These calculated values have been blurred a little, so none is exact

When the Hf–Ge complex (HfAl–GeAl) in alpha-aluminum oxide (R$\bar{3}$c) is calculated with approximate HSE06 hybrid DFT (remark: some electrons of Ge_Al–Hf_Al(-4) may be the host's own; Ge_Al–Hf_Al(-4) may not be converged; the host may rearrange around Ge_Al–Hf_Al(-4); some electrons of Ge_Al(-3) may be the host's own), the binding energy (positive if they attract) (Ge_Al(-3) + Hf_Al(-1) → Ge_Al–Hf_Al(-4)) is 1.06 eV.
When migration of the Ta interstitial in diamond-cubic germanium (Fd$\bar{3}$m) (charge state +2, unpaired electrons: 3) is calculated with approximate HSE06 hybrid DFT, the migration barrier (in all three dimensions) is 1.32 eV.
When the vacancy–La complex (VO–LaHf) in ferroelectric orthorhombic hafnia is calculated with approximate HSE06 hybrid DFT, the transition level below conduction band (+2/+1) is 5.99 eV.
When Ru migration by the interstitial mechanism in AlN (P63mc) (wurtzite, charge +2) is calculated with approximate HSE06 hybrid DFT, the migration barrier (within the (0 0 1) plane) is 4.17 eV.